{"formula": "trigonal TiLaSbSe6", "sg": "P312", "xc": "ML-HSE06 hybrid DFT", "Δn": 0.530}
{"formula": "tetragonal Y2TaO8Sb", "sg": "I-4m2", "xc": "ML-r2SCAN meta-GGA", "Δn": 0.066}
{"formula": "triclinic V2Lu2O7", "sg": "P1", "xc": "ML-HSE06 hybrid DFT", "Δn": 0.248}
{"formula": "triclinic C22H20CdN6O10", "sg": "P-1", "xc": "ML-HSE06 hybrid DFT", "Δn": 0.383}
{"formula": "monoclinic Sc2S3", "sg": "P21/m", "xc": "ML-r²SCAN and r²SCAN+rVV10", "Δn": 0.152}
{"formula": "rhombohedral ScLiRb2Cl6", "sg": "R-3m", "xc": "ML-r²SCAN and r²SCAN+rVV10", "Δn": 0.009}
{"formula": "orthorhombic MgSeO4", "sg": "Pnma", "xc": "ML-r2SCAN meta-GGA", "Δn": 0.023}
{"formula": "Ca3TeSe2", "sg": "Cc", "xc": "ML-r²SCAN and r²SCAN+rVV10", "Δn": 0.018}
{"formula": "triclinic CoCd3F8", "sg": "P1", "xc": "ML-HSE06 hybrid DFT", "Δn": 0.019}
{"formula": "Sr6Cd4B10O25", "sg": "P212121", "xc": "ML-HSE06 hybrid DFT", "Δn": 0.022}
{"formula": "monoclinic GeSiON2", "sg": "Cm", "xc": "ML-PBEsol+U, on the structure from r²SCAN+U, of the electrons alone, at long wavelengths", "Δn": 0.101}
{"formula": "Cs2Pd3Se4", "sg": "Pmc21", "xc": "ML-r²SCAN and r²SCAN+rVV10", "Δn": 0.780}
{"formula": "orthorhombic InBiSr2Se5", "sg": "Cmc21", "xc": "ML-r²SCAN and r²SCAN+rVV10", "Δn": 0.278}
{"formula": "monoclinic Mg2CuO6H6", "sg": "P21/c", "xc": "ML-r²SCAN and HSE06", "Δn": 0.038}
{"formula": "monoclinic SnTiLaRb3F12", "sg": "C2/c", "xc": "ML-PBEsol+U", "Δn": 0.027}
{"formula": "monoclinic Pd4Cd3Zr3Sr6O19", "sg": "P21/m", "xc": "ML-HSE06 hybrid DFT", "Δn": 0.139}
{"formula": "orthorhombic MgLiAsO4", "sg": "Cmcm", "xc": "ML-HSE06 hybrid DFT", "Δn": 0.043}
{"formula": "tetragonal TaYO4", "sg": "I41/a", "xc": "ML-r²SCAN, of the electrons alone, at long wavelengths", "Δn": 0.068}
{"formula": "orthorhombic Al2Ba3N4", "sg": "Pnna", "xc": "ML-r2SCAN meta-GGA", "Δn": 0.069}
{"formula": "MgCN2", "sg": "R-3m", "xc": "ML-HSE06 hybrid DFT", "Δn": 0.509}
{"formula": "trigonal MnBe3S4", "sg": "P3m1", "xc": "ML-HSE06, on the structure from r²SCAN, of the electrons alone, at long wavelengths", "Δn": 0.033}
{"formula": "tetragonal Zr2Be2Ba4RbB6O18Cl3", "sg": "P42nm", "xc": "ML-r²SCAN, of the electrons alone, at long wavelengths", "Δn": 0.028}
{"formula": "monoclinic RbCO2Cl5", "sg": "P21/c", "xc": "ML-r2SCAN meta-GGA", "Δn": 0.056}
{"formula": "triclinic PtAu2O5", "sg": "P-1", "xc": "ML-r²SCAN+U and HSE06", "Δn": 0.742}
{"formula": "monoclinic CoCu2SiO5", "sg": "C2/m", "xc": "ML-HSE06 hybrid DFT", "Δn": 0.086}
{"formula": "rhombohedral GdCsSe2", "sg": "R-3m", "xc": "ML-r²SCAN+rVV10 and HSE06", "Δn": 0.195}
{"formula": "monoclinic Nb3Tl6Ga5ZnO24", "sg": "Cm", "xc": "ML-r²SCAN, of the electrons alone, at long wavelengths", "Δn": 0.120}
{"formula": "rhombohedral Al2Zn3S6", "sg": "R3", "xc": "ML-r2SCAN meta-GGA", "Δn": 0.015}
{"formula": "triclinic CoZnGe2O6", "sg": "P-1", "xc": "ML-HSE06 hybrid DFT", "Δn": 0.043}
{"formula": "rhombohedral MnCsK3Cl6", "sg": "R-3c", "xc": "ML-r²SCAN+U+rVV10 and HSE06", "Δn": 0.009}
{"formula": "monoclinic Ca6As2Se3", "sg": "C2/m", "xc": "ML-r2SCAN meta-GGA", "Δn": 0.055}
{"formula": "triclinic SrZrAs2O8", "sg": "P-1", "xc": "ML-r2SCAN meta-GGA", "Δn": 0.072}